Surrogate-model predictions for possibly hypothetical materials

ML-DFT-r2SCAN run on Zn2Al5 (I4mm) finished: daylight through a 10 nm film = 7.04 %
ML-DFT-r2SCAN run on NdSi2Ta2 (#139) finished: reflectance (dip in reflectance) = 47.2 %